SrNb2O6 (space group P21/c), interstitial H | ML-DD-RSH-CAM (remark: further charges may be stable) | transition level above valence band (+1/0) 4.95 eV
Sr₂GeO₄ (strontium orthogermanate) (space group Fddd), carbon incorporated on the oxygen sublattice (C_O) | ML-HSE06 (remark: further charges may be stable) | transition level above valence band (+1/0) 3.06 eV
PdC₂O₆ (space group P2₁/c), lutetium incorporated on the palladium sublattice (Lu_Pd) | ML-DD-RSH-CAM (remark: further charges may be stable) | transition level above valence band (+1/0) 1.12 eV
Rb₂As₂IBrF₆ (space group P1̄), fluorine self-interstitial (Fᵢ) | ML-HSE06 (remark: further charges may be stable) | transition level above valence band (+1/0) 1.10 eV
Sr6Zn5O15 (space group C2), N on O's site | ML-HSE06 (remark: further charges may be stable) | transition level above valence band (+1/0) 0.94 eV
MoSc₂O₆ (space group P4₂/mnm), hydrogen interstitial (Hᵢ) | ML-HSE06 (remark: further charges may be stable) | transition level above valence band (+1/0) 2.56 eV
Nb3InGa3N9 (space group P21), S on N's site | ML-r²SCAN with HSE06 band edges (remark: further charges may be stable) | transition level above valence band (+1/0) 2.77 eV
InSe₄ClO₉ (space group R3), iodine incorporated on the selenium sublattice (I_Se) | ML-r²SCAN with HSE06 band edges (remark: further charges may be stable) | transition level above valence band (+1/0) 1.83 eV
GaAuS₂ (space group Pc), gold-on-gallium antisite defect (Au_Ga) | ML-HSE06 (remark: further charges may be stable) | transition level above valence band (+1/0) 0.04 eV
NbMgO₃F (space group P1̄), praseodymium incorporated on the magnesium sublattice (Pr_Mg) | ML-DD-RSH-CAM (remark: further charges may be stable; 4f levels left out) | transition level above valence band (+1/0) 5.82 eV
SrMgSbH (space group P4/nmm), Sb vacancy | ML-DD-RSH-CAM (remark: further charges may be stable) | transition level above valence band (+1/0) 1.59 eV
Ba3Sn2P4 (space group P21/c), Ge on P's site | ML-HSE06 (remark: further charges may be stable) | transition level above valence band (+1/0) 0.14 eV
TaHfBa₂KO₇ (space group P4/nmm), vacancy on the oxygen sublattice (V_O) | ML-DD-RSH-CAM (remark: further charges may be stable) | transition level above valence band (+1/0) 5.02 eV
AlGa₃N₄ (space group Pm), silicon incorporated on the nitrogen sublattice (Si_N) | ML-HSE06 (remark: further charges may be stable) | transition level above valence band (+1/0) 1.56 eV
Ti₂ZrPb₃O₉ (space group Cm), niobium incorporated on the zirconium sublattice (Nb_Zr) | ML-HSE06 (remark: further charges may be stable) | transition level above valence band (+1/0) 2.97 eV
NiCa₃O₄ (space group Cmmm), vacancy on the oxygen sublattice (V_O) | ML-HSE06 (remark: further charges may be stable) | transition level above valence band (+1/0) 2.98 eV
TiRaO₃ (space group P4mm), silicon incorporated on the oxygen sublattice (Si_O) | ML-HSE06 (remark: further charges may be stable) | transition level above valence band (+1/0) 2.80 eV
CuScO₂ (copper scandium oxide) (space group P6₃/mmc), hydrogen interstitial (Hᵢ) | ML-r²SCAN with HSE06 band edges (remark: further charges may be stable) | transition level above valence band (+1/0) 1.35 eV
BiSe₂ (bismuth diselenide) (space group C2/m), bromine incorporated on the selenium sublattice (Br_Se) | ML-HSE06 (remark: further charges may be stable) | transition level above valence band (+1/0) 1.07 eV
In3BO6 (space group R-3), O vacancy | ML-DD-RSH-CAM (remark: further charges may be stable) | transition level above valence band (+1/0) 3.95 eV
Sr2AlGeP (space group P21/m), La on Sr's site | ML-HSE06 (remark: further charges may be stable) | transition level above valence band (+1/0) 0.62 eV
Sn₂CdMgAs₄ (space group I4̄), iron incorporated on the cadmium sublattice (Fe_Cd) | ML-DD-RSH-CAM (remark: further charges may be stable) | transition level above valence band (+1/0) 0.26 eV
TaLi₅O₅ (space group C2/m), chlorine incorporated on the oxygen sublattice (Cl_O) | ML-r²SCAN with HSE06 band edges (remark: further charges may be stable) | transition level above valence band (+1/0) 4.59 eV
TiGdNaO₄ (space group P4̄2₁m), oxygen self-interstitial (Oᵢ) | ML-r²SCAN with HSE06 band edges (remark: further charges may be stable) | transition level above valence band (+1/0) 1.00 eV
HfS3 (space group P21/m), Cl on S's site | ML-r²SCAN+rVV10 with HSE06 band edges (remark: further charges may be stable) | transition level above valence band (+1/0) 1.88 eV
PtSi₁₅O₃₂ (space group C2/m), platinum self-interstitial (Ptᵢ) | ML-r²SCAN with HSE06 band edges (remark: further charges may be stable) | transition level above valence band (+1/0) 3.07 eV
ZnY₂Se₄ (space group Pnma), zirconium incorporated on the yttrium sublattice (Zr_Y) | ML-r²SCAN with HSE06 band edges (remark: further charges may be stable) | transition level above valence band (+1/0) 1.97 eV
Ca₄PNSe (space group Cmcm), tin incorporated on the selenium sublattice (Sn_Se) | ML-r²SCAN with HSE06 band edges (remark: further charges may be stable) | transition level above valence band (+1/0) 0.32 eV
ZrZn₂O₄ (space group Imma), vacancy on the zirconium sublattice (V_Zr) | ML-r²SCAN with HSE06 band edges (remark: further charges may be stable) | transition level above valence band (+1/0) 0.74 eV
Nb₂Ca₃O₈ (space group R3̄m), hydrogen interstitial (Hᵢ) | ML-HSE06 (remark: further charges may be stable) | transition level above valence band (+1/0) 4.35 eV
CdCu₂GeTe₂Se₂ (space group Fmm2), nickel incorporated on the copper sublattice (Ni_Cu) | ML-HSE06 (remark: further charges may be stable) | transition level above valence band (+1/0) 0.30 eV
BaMg5As4 (space group P-3m1), Cr on Mg's site | ML-HSE06 (remark: further charges may be stable) | transition level above valence band (+1/0) 0.27 eV